To the reader: each result here is what a machine-learned model estimates the named functional would give, not a calculation or measurement. Some random noise has been added.

In the ML-estimated r2SCAN description of Na at an interstitial site at the boundary between Si (111) and a film of YRh (remark: an idealized interface), the dopant segregation energy (positive if the dopant prefers the semiconductor interior to every interface site) is -1.3 eV.
When In (101) on C-terminated W₂C (110) with Mn impurities at 3.8e14 cm⁻² where the two meet (remark: this method has passed no lab check, and failed one on pairs that react) is treated with ML-estimated r2SCAN+rVV10, the relaxed adhesion energy (work per area to split the interface, minimized over which surface keeps the impurity) is about 2.2 J/m^2.
When one Si atom in place of a host Ge atom at the YSi/Ge (100) interface (remark: an idealized interface) is treated with ML-estimated r2SCAN, the segregation energy (dopant energy at the best interface site minus that inside the semiconductor) is 0.1 eV.
If you need the relaxed work of adhesion for W (110) in contact with RhSi (001) across an interface containing 3.4e14 Ti atoms per square centimetre (remark: this method has passed no lab check, and failed one on pairs that react), ML-estimated r2SCAN+rVV10 gives 4.3 J/m^2.
The short answer is that the ML-estimated r2SCAN relaxed film-substrate work of separation for the Cr (110)-on-rutile-type GeO₂ (110) interface carrying 2.8 atoms/nm² of Si (remark: not checked against measurements) is 1.0 J/m^2.
What does ML-estimated r2SCAN give for the relaxed adhesion energy (work per area to split the interface, minimized over which surface keeps the impurity) of a film of Pd (001) on CdF₂ (111) with 4.8e14 B atoms per square centimetre at the interface (remark: not checked against measurements)? 0.63 J/m^2.
What does ML-estimated r2SCAN give for the dopant segregation energy (best interface site relative to the semiconductor interior, negative if the interface is preferred) of a substitutional Te atom at the interface of SiGe (110) with an overlayer of RhSi (FeSi type) (remark: an idealized interface)? about -2.0 eV.
In the case of N at an interstitial site placed at the LaGe (relaxed from COD 7222537)-on-Si (111) interface (remark: an idealized interface), the bulk-to-interface transfer energy (dopant energy at the best interface site minus that in the semiconductor) from ML-estimated r2SCAN is -2.8 eV.
Modelling the Ru (0001)/PdCoO₂ (011̄2) stack with a sheet density of 2.9e14 Cl atoms per cm² between the layers (remark: this method has passed no lab check, and failed one on pairs that react) with ML-estimated r2SCAN+rVV10, one finds that the impurity-modified work of separation is 0.75 J/m^2.
The film-substrate work of separation (including relaxation, with the impurity remaining on the surface where it is more stable) for CaF₂ (111) coated with Ag (001), with F at a coverage of 1.09 ML at the boundary (remark: this method failed a lab check: a work of adhesion's change between two substrates), according to ML-estimated r2SCAN+rVV10, is about 0.51 J/m^2.
The short answer is that the ML-estimated r2SCAN+rVV10 interfacial work of separation (both surfaces relaxed, impurity retained by the one that binds it more strongly) for the Ti (0001)-on-AlF₃ (101̄0) interface carrying 9.2e14 N atoms per square centimetre (remark: this method failed a lab check: a work of adhesion's change between two substrates) is 1.7 J/m^2.
The ML-estimated r2SCAN+rVV10 work of separation for Ag (111) bonded to RuO₂ (110) with O at a dose of 1.2e15 cm^-2 in between (remark: this method has passed no lab check, and failed one on pairs that react) is 1.9 J/m^2.
For TaSi₂ (112̄1) covered first with 7.8 atoms of C per square nanometre and then with Pb (001) (remark: not checked against measurements), the relaxed work of separation at the ML-estimated r2SCAN level of theory is about 1.0 J/m^2.
The ML-estimated HSE06 value of the E<sub>bind</sub> (neutral defects, positive means attraction) for Mo on Si's site next to Ta on Si's site in diamond cubic Si (Fd-3m) is about 2.8 eV.
Within ML-estimated HSE06, the pair binding energy for neutral pair from neutral constituents (positive means attraction) for Br on Ge's site next to interstitial Cr in zinc-blende SiGe (F-43m, an ordered alloy) comes to 1.7 eV.
The table lists the ML-estimated HSE06 binding energy E_b (energy released on pairing) for neutral pair from neutral constituents for an As–C defect pair (As_Ge–Cᵢ) in α-germanium as 1.32 eV.
